Surrogate-model predictions

When the vanadium interstitial paired with Cl incorporated on the C sublattice in 4H-SiC (P6_3mc, No. 186) is calculated with ML-hybrid DFT (HSE06), the binding energy (positive if they attract) (Cl_C(-1) + vanadium_i(0) → Cl_C–vanadium_i(-1)) is 1.68 eV.
We ran surrogate HSE06 on the Ge-on-Ti substitution as a nearest neighbour of the I-on-O substitution in anatase TiO2 (I41/amd) and found that its energy lowering upon pairing, Ge_Ti(0) + I_O(+1) → Ge_Ti–I_O(+1) is 0.23 eV.
When a nearest-neighbor pair of magnesium on the zirconium site and calcium at a zirconium site in monoclinic ZrO2 is calculated with ML-HSE06, the neutral binding energy is 0.97 eV.
We ran ML-estimated HSE06 on a complex of S substituting for O and a F_i interstitial in bixbyite In2O3 (Ia-3) and found that its binding energy (positive if they attract) (Fermi level at mid-gap) is 1.32 eV.
We ran ML-estimated HSE06 on interstitial Na as a nearest neighbour of Te occupying one F site in CaF2 (Fm-3m) and found that its binding energy (attraction positive) for Te_F(0) + Na_i(+1) → Te_F–Na_i(+1) is 0.43 eV.
We ran surrogate HSE06 on the S_O-Ta_Hf pair in o-HfO2 (Pca21) and found that its complex binding energy with E_F at the host's own trapped hole's level is -1.14 eV.
We ran surrogate HSE06 on a nearest-neighbor pair of a Sn_Ga substitution and substitutional sodium on the gallium sublattice in β-Ga2O3 and found that its binding energy (positive if they attract) (Na_Ga(+1) + Sn_Ga(+1) → Na_Ga–Sn_Ga(+2)) is -0.04 eV.
We ran estimated HSE06 on the C_N substitutional defect directly beside one N atom in place of a host Ga atom in wurtzite GaN (P63mc) and found that its defect-pair binding energy for C_N(-1) + N_Ga(+1) → C_N–N_Ga(0) is 2.07 eV.
We ran ML-predicted HSE06 on P on Al's site next to Ta on Al's site in 2H-AlN and found that its binding energy at E_F = the valence band's top is -1.86 eV.
When the 1NN complex of the Ge_Al substitutional defect with Cu at an interstitial site in α-Al2O3 (R-3c) is calculated with ML-estimated HSE06, the reaction energy gain for Ge_Al(-1) + Cu_i(-1) → Ge_Al–Cu_i(-2) is 1.55 eV.
We ran estimated HSE06 on La on the Si site next to a F_i interstitial in diamond cubic Si (Fd-3m) and found that its equilibrium binding energy at mid-gap is 1.18 eV.
When Se at a site normally held by O next to a single H interstitial in wurtzite ZnO is calculated with estimated HSE06, the binding energy when E_F lies at the conduction band's bottom is 0.09 eV.
When a vacancy on the In sublattice and an extra Co atom between lattice sites side by side in zinc-blende InP is calculated with surrogate HSE06, the association energy for v_In(-2) + Co_i(+1) → v_In–Co_i(-1) is 2.05 eV.
We ran ML-predicted HSE06 on the nearest-neighbour pair of one As atom in place of a host Si atom and B at a site normally held by Si in alpha-quartz SiO2 (P3221) and found that its reaction energy gain for As_Si(+1) + B_Si(0) → As_Si–B_Si(+1) is 0.28 eV.
We ran estimated HSE06 on Mg on the Y sublattice directly beside the Al_Y substitutional defect in bixbyite Y2O3 and found that its binding energy (positive if they attract) (Al_Y(0) + Mg_Y(-1) → Al_Y–Mg_Y(-1)) is 0.21 eV.
When the Ni interstitial paired with the As-on-C substitution at nearest-neighbour distance in diamond is calculated with ML-predicted HSE06, the energy released by the reaction As_C(0) + Ni_i(-1) → As_C–Ni_i(-1) is 2.64 eV.
When a complex of boron at a tin site and beryllium at a tin site in rutile SnO2 is calculated with ML-predicted HSE06, the binding energy (positive if they attract) (B_Sn(+1) + Be_Sn(+1) → B_Sn–Be_Sn(+2)) is 1.21 eV.
We ran estimated HSE06 on a nearest-neighbor pair of a Zr_Mg substitution and Al at a Mg site in rock-salt MgO and found that its binding energy (positive if they attract) (Al_Mg(+1) + Zr_Mg(+2) → Al_Mg–Zr_Mg(+3)) is -0.69 eV.
We ran surrogate HSE06 on the K_i defect paired with a single As atom replacing N at nearest-neighbour distance in bulk hexagonal BN and found that its binding energy (attraction positive) for As_N(0) + K_i(-1) → As_N–K_i(-1) is 1.78 eV.
We ran ML-estimated HSE06 on N substituting for Sb paired with a Cl_i interstitial in zinc-blende GaSb (F-43m) and found that its binding energy with pair and constituents neutral is 0.62 eV.
We ran ML-predicted HSE06 on a nearest-neighbor pair of an extra, interstitial C atom and Mg on the La site in hexagonal La2O3 and found that its complex binding energy, Mg_La(-1) + C_i(+2) → Mg_La–C_i(+1) is 1.53 eV.
We ran estimated HSE06 on the F_Ge-C_i complex in alpha-Ge and found that its charge-conserving binding energy for F_Ge(-1) + C_i(0) → F_Ge–C_i(-1) is 2.69 eV.
We ran ML-predicted HSE06 on interstitial Cu next to a K interstitial in wurtzite BeO (P63mc) and found that its energy gain upon Cu_i(-1) + K_i(-1) → Cu_i–K_i(-2) is 1.19 eV.
When P in place of one Si atom paired with a Fe interstitial in zircon, ZrSiO4 is calculated with ML-predicted HSE06, the binding energy of the pair in charge state +4 is -1.18 eV.
When a complex of Ge in place of one Hf atom and a P_O substitution in hafnon (HfSiO4) is calculated with estimated HSE06, the binding energy (positive if they attract) (Ge_Hf(-2) + P_O(-1) → Ge_Hf–P_O(-3)) is 0.11 eV.
We ran ML-HSE06 on a single Ta atom replacing Ge in the first coordination shell of the Ge vacancy in quartz-type GeO2 and found that its neutral complex dissociation energy is 4.51 eV.
We ran ML-predicted HSE06 on a nearest-neighbor pair of interstitial S and C on the Zn site in zinc-blende ZnS and found that its pair binding energy at total charge +2 is 1.41 eV.
We ran estimated HSE06 on Sc on the Hf sublattice as a nearest neighbour of the Se_O substitutional defect in Hf0.5Zr0.5O2 in hafnia's polar orthorhombic form, with Hf and Zr in alternate (001) planes and found that its energy lowering upon pairing, Sc_Hf(-1) + Se_O(+6) → Sc_Hf–Se_O(+5) is 1.85 eV.
When Na on Si's site next to O on N's site in sinoite (Si2N2O) is calculated with estimated HSE06, the pair binding energy at total charge -2 is 4.22 eV.
We ran ML-HSE06 on C at a site normally held by La in the first coordination shell of the Ca_La substitutional defect in rhombohedral LaAlO3 and found that its defect-pair binding energy for C_La(+2) + Ca_La(-1) → C_La–Ca_La(+1) is 0.58 eV.